Estimates, from a fitted model

For each compound: ML-estimated bulk modulus [GPa]; ML-estimated total thermal conductivity [W/(m K)]; ML-estimated formation enthalpy [eV/atom]
Ti11O18, 196, 3.58, -3.20
CaC1.95N0.05, 60, 6.5, -0.15
Mg2Cu3Ge, 88, 57, -0.23
S2CO3, 9.6, 3.26, -0.79
LaFe4Sb10.8Ge1.2, 92, 1.61, -0.25
Na3Al2H9, 20.7, 3.45, -0.20
Mg0.23Mn0.77Te, 34.2, 2.25, -0.64
HfCr2O8, 60, 3.70, -2.20
Sr4Ta2WO12, 119, 1.43, -3.14
Zr7Sb4, 105, 4.21, -0.85
Pd4O, 170, 19.3, -0.18
Sn0.5Ca0.5S, 48.7, 1.65, -1.45
AlCoO3, 237, 11.4, -2.36
Sb2S5, 18.3, 1.70, -0.21
BaClBr, 31.6, 1.05, -2.83
CaSm2Al2O7, 173, 3.26, -3.65